amorphous HfO₂ with a crystalline TaVC₂ overlayer, with 4.5 interfacial O atoms per nm² by ML-r2SCAN (remark: a learned potential made the glass; this method failed a lab check) => effective metal work function 3.94 eV
Cu₂CdSiTe₂S₂ (space group C2), V_Te defect by ML-DD-RSH-CAM (remark: further charges may be stable) => ε(0/1−) − Ev 1.49 eV
La2NiPdO6 (space group P21/c) by ML-r²SCAN+U => estimated band gap 1.67 eV
AgB₂₆C₂₇ (space group Cm) by ML-HSE06 => estimated band gap 0.32 eV
In₀.₀₆₂₅Al₀.₉₃₇₅As₀.₅P₀.₅/AlGaAs (Al fraction 0.75) heterostructure, strained to Ge (110) by ML-HSE06+SOC (remark: this method failed a lab check) => conduction band discontinuity ΔEc (positive if higher in Al₀.₇₅Ga₀.₂₅As) 0.22 eV
lead(II,IV) oxide (Pb₃O₄) (space group Pbam) by ML-HSE06, on the structure from r²SCAN+U => ion-clamped dielectric constant 5.52
amorphous SiO₂-La₂O₃-Al₂O₃ (molar ratio 69.3:16.3:14.4) by ML-r²SCAN+rVV10 (remark: a learned potential made the glass) => formation energy -3.24 eV per atom
LiB₂H₇ (space group C2) by ML-r2SCAN => modulus of rigidity (G) 5.5 GPa
amorphous B0.9Ga0.1O1.5 on GaN by ML-r²SCAN with hybrid band edges (remark: a learned potential made the glass; this method failed a lab check) => conduction band discontinuity ΔEc (positive if higher in B₀.₉Ga₀.₁O₁.₅) 4.21 eV
La₂IrIn₃ intermetallic (space group Pmm2) by ML-r2SCAN => estimated band gap 0.00 eV
SnZn2O3 (space group Immm) by ML-r2SCAN (remark: without LO-TO splitting) => highest Γ-point phonon frequency 541 cm^-1
Ti3Be on amorphous ZrO2 by ML-r2SCAN (remark: a learned potential made the glass) => unrelaxed Wad 4.53 J/m^2
cesium palladium telluride Cs₂PdTe₂ (space group Pmmn), Znᵢ defect by an ML model of the study of a defect (r²SCAN+rVV10, against HSE06's band edges, with one trapped carrier's self-interaction removed) (remark: further charges may be stable) => defect formation energy for a midgap Fermi level, minimized over the allowed atomic chemical potentials 1.91 eV
NiC4O4 (space group Pa-3) by ML-HSE06 => ion-clamped dielectric constant 2.33
Au(111) on ThO2(111) (fluorite structure) by ML-r²SCAN+rVV10 (remark: this method failed a lab check) => W_sep 0.76 J/m^2
ScSb₅As₄ (space group P4/m), (210) slab by ML-r2SCAN => vacuum work function 4.53 eV
Ag₆Mo₃Ir₂Pd₄O₂₅ (space group R3m) by ML-r²SCAN+U => formation energy from the elements -0.94 eV per atom
amorphous SiO2/HfO2 with an oxide layer of 75% Ba and 25% Sn by ML-r2SCAN (remark: a learned potential made the glass; this method failed a lab check; the HfO2 is largely crystalline) => Vt shift -1.099 V
calcium barium sulfide CaBaS₂ (space group P-4m2), La_Ba defect, defect formation energy minimized over growth conditions by ML-r²SCAN with HSE06 band edges (remark: further charges may be stable) => defect formation energy at mid-gap -0.92 eV
amorphous Se₆₂Ga₂₉Sb₉ by ML-r²SCAN+D3 (remark: a learned potential made the glass) => estimated band gap Eg excluding band-tail states 1.79 eV
Sc(0001) on Sr-ended SrHfO3(010) (orthorhombic perovskite structure) by ML-r²SCAN+rVV10 with HSE06 band edges => electron injection barrier 1.03 eV
Ba3Al4O9 (space group P-1), B on Al's site by ML-r²SCAN with HSE06 band edges (remark: further charges may be stable) => ε(1+/0) − Ev 1.30 eV
gold germanide AuGe₂ (space group Pnma), Ge/Au site exchange, charge: 0 by ML-r2SCAN => energy required to interchange two atoms on nearby lattice sites 0.93 eV
CsCo(MoO₄)₂ (space group P-1) by ML-r²SCAN+U => me* 13.9 m_0